Predictions of a model fitted to DFT for known or invented materials (not calculations).

[ML-r2SCAN+U] NiAl2TeO6 (space group C2/c), at 300 K: tunnelling percent of conductivity = 4